Predictions of a model fitted to DFT for possibly hypothetical materials (not calculations):

When amorphous Ga29Ge11Te23Sn37 is calculated with ML-r²SCAN (remark: a learned potential made the glass), the static k value is 27.
When amorphous Ti36Mo34P30 oxide is calculated with ML-r²SCAN (remark: a learned potential made the glass), the static k value is 13.
When amorphous Sn57Ga22Ca21 oxide is calculated with ML-r²SCAN (remark: a learned potential made the glass), the static k value is 14.
We ran ML-r²SCAN on Pb0.55Ga0.45OxNy glass (N/(N+O) = 0.2) (remark: a learned potential made the glass) and found that its static k value is 18.
When amorphous Zn74In17Si9 oxide is calculated with ML-r²SCAN (remark: a learned potential made the glass), the static k value is 12.
When Zn0.58Sn0.31Al0.11O1.365 glass is calculated with ML-r²SCAN (remark: a learned potential made the glass), the static k value is 14.
We ran ML-r²SCAN on Ge54Se33Si13 glass (remark: a learned potential made the glass) and found that its static k value is 17.
When Ga23Ge18Se59 glass is calculated with ML-r²SCAN (remark: a learned potential made the glass), the static k value is 12.
When amorphous Sn51Zn34Mo9Ge6 oxide is calculated with ML-r²SCAN (remark: a learned potential made the glass), the static k value is 15.
When Sn0.56In0.2Si0.18Ga0.06O1.87 glass is calculated with ML-r²SCAN (remark: a learned potential made the glass), the static k value is 13.
When Zr0.48Bi0.35Al0.17O1.74 glass is calculated with ML-r²SCAN (remark: a learned potential made the glass), the static k value is 23.
When amorphous Hf63Sr37 oxide is calculated with ML-r²SCAN (remark: a learned potential made the glass), the static k value is 16.